Q: What does ML-DFT-r2SCAN give for monoclinic Hf7Ti7SbAsO32 (Cm)?
A: The mean electron mass is 7.4 electron masses.

Q: What does ML-DFT-r2SCAN give for the (011) surface of Hf2Co3GeRu (P1)?
A: The work function is 3.96 eV.

Task: estimate the ML-DFT-r2SCAN result for Ra3Ir2O9 (R-3c).
Answer: mean electron mass 8.7 electron masses

Task: estimate the ML-DFT-r2SCAN result for Zr2Ni4AlSi3 (P-4m2).
Answer: plasma frequency 4.21 eV

Task: estimate the ML-DFT-r2SCAN result for Hf16Ni3PtC6N3 (R-3m).
Answer: bulk modulus 196 GPa

Q: What does ML-r2SCAN+rVV10 give for monoclinic Cd2BeIn4S9 (C2)?
A: The energy of formation is -0.81 eV per atom.

Q: What does ML-r2SCAN with HSE06 band edges give for ErAu2 on Si(111) (remark: this method failed a lab check; 4f levels left out)?
A: The electron barrier is 0.40 eV.

Task: estimate the ML-r2SCAN and r2SCAN+rVV10 result for BaSrCa2O4 (Imma).
Answer: electronic permittivity 3.68

Q: What does ML-r2SCAN+rVV10 give for trigonal MnCrNbO6 (P312)?
A: The predicted band gap is 1.10 eV.

Q: What does ML-DFT-r2SCAN give for the (116) surface of tetragonal ZrNb2O7 (I4122)?
A: The ionization potential is 7.38 eV.

Task: estimate the ML-DFT-r2SCAN result for a neutral Ni monovacancy (V_Ni) in L12 Ni3Cu (Ni-rich conditions).
Answer: defect formation energy 1.44 eV

Q: What does ML-r2SCAN+rVV10 give for the (012) surface of orthorhombic Sr6SnGe2O12 (P2221)?
A: The surface energy is 1.26 J/m².

Q: What does ML-r2SCAN+rVV10 with HSE06 band edges give for the Cu(111)/Y2SiO5(001) interface?
A: The electron barrier is 3.39 eV.

Q: What does ML-DFT-r2SCAN give for monoclinic C16H14O6Zn (P21) (T = 300 K)?
A: The isotopically pure lattice thermal conductivity is 1.37 W/(m K).

Task: estimate the ML-DFT-r2SCAN result for an amorphous SiO2–HfO2 dielectric stack incorporating a layer of Rb–Ge–O with cation fractions of 75% Rb and 25% Ge (remark: a learned potential made the glass; this method failed a lab check; the HfO2 is largely crystalline).
Answer: threshold shift -1.631 V

Task: estimate the ML-r2SCAN+rVV10 with HSE06 band edges result for Se vacancy in Bi2Te2Se (R-3m) (in the growth that favours it most) (remark: further charges may be stable).
Answer: formation energy with Fermi level in mid gap 1.08 eV

Task: estimate the ML-DFT-r2SCAN result for a neutral Mn monovacancy (V_Mn) in orthorhombic La3MnSc5 (Fdd2) (Mn-rich conditions).
Answer: defect formation energy 0.93 eV

Q: What does ML-DFT-r2SCAN give for the (010) surface of orthorhombic Fe5Co2Al7 (Cmmm)?
A: The surface energy is 2.10 J/m².

Q: What does an ML model of the study of a defect (r2SCAN, against HSE06's band edges) give for interstitial H (H_i) in rhombohedral NiGe64 (R-3m) (remark: further charges may be stable)?
A: The defect's formation energy in mid-gap, under the growth that favours it is 1.72 eV.

Task: estimate the ML-DFT-r2SCAN result for tetragonal MgGa2GeN4 (I-42m).
Answer: energy of formation -0.67 eV per atom

Task: estimate the ML-DFT-r2SCAN result for hexagonal Zr4Mo5N9 (P63/mmc).
Answer: predicted band gap 0.00 eV

Task: estimate the ML-r2SCAN+rVV10 result for the (10-13) surface of hexagonal BaZnBi (P63/mmc).
Answer: work function 2.95 eV

Task: estimate the ML-r2SCAN+rVV10 result for monoclinic Y3Br2ClO3 (P2).
Answer: mean electron mass 1.02 electron masses

Q: What does ML-DFT-r2SCAN give for orthorhombic BaAl3 (Cmcm)?
A: The predicted band gap is 0.00 eV.